Learned estimates of DFT results

Task: estimate the ML-r²SCAN result for sodium tetrafluoroberyllate [R3̄, No. 148] (T = 300 K).
Answer: tunnelling percent of conductivity 31.8